Predictions of a model fitted to DFT for known or invented materials (not calculations)

When the Ti₃Os/hafnium silicate interface is calculated with ML-r²SCAN (remark: a learned potential made the glass; this method failed a lab check), the EWF is 3.95 eV.
When the W₃Ru/zirconia interface, with 2 interfacial O atoms per nm² is calculated with ML-r²SCAN (remark: a learned potential made the glass; this method failed a lab check), the EWF is 4.22 eV.
When the crystalline NbTaN₂/silica interface is calculated with ML-r²SCAN (remark: a learned potential made the glass; this method failed a lab check), the EWF is 4.73 eV.
We ran ML-r²SCAN on the crystalline Zr₃TaN₄/hafnium oxide interface, with 4.5 interfacial O atoms per nm² (remark: a learned potential made the glass; this method failed a lab check) and found that its EWF is 4.14 eV.